Output of a DFT surrogate for materials that may not exist:

Hf<sub>2</sub>SiN<sub>4</sub> (space group C2/m) / ML-r2SCAN meta-GGA (remark: without LO-TO splitting) / top zone-centre optical mode 895 cm-1
GaTe (space group R3m) / ML-r2SCAN+rVV10 (remark: without LO-TO splitting) / top zone-centre optical mode 281 cm-1
AsPSe<sub>3</sub> (space group Ima2) / ML-r2SCAN+rVV10 (remark: without LO-TO splitting) / top zone-centre optical mode 462 cm-1
Pt<sub>3</sub>Cu<sub>2</sub>B (space group Cmcm) / ML-r2SCAN meta-GGA (remark: without LO-TO splitting) / top zone-centre optical mode 613 cm-1
rubidium oxide (space group Fm-3m) / ML-r2SCAN meta-GGA (remark: without LO-TO splitting) / top zone-centre optical mode 191 cm-1
manganese hexafluorozirconate (space group R-3) / ML-r2SCAN+U (remark: without LO-TO splitting) / top zone-centre optical mode 630 cm-1
Li<sub>2</sub>P<sub>2</sub>S<sub>6</sub> (space group C2/m) / ML-r2SCAN+rVV10 (remark: without LO-TO splitting) / top zone-centre optical mode 634 cm-1
ordered Sr<sub>0.5</sub>Ba<sub>0.5</sub>TeO<sub>4</sub> (space group I-4m2) / ML-r2SCAN meta-GGA (remark: without LO-TO splitting) / top zone-centre optical mode 826 cm-1